ML estimates for known or invented materials (not calculations):

[ML-r2SCAN] Pd₂Rh₂Y₇ (space group Imm2, No. 44): ħω_p (max) = 2.2 eV
[ML-r2SCAN] Cr₂O₅ (space group C2/c, No. 15): ħω_p (max) = 1.2 eV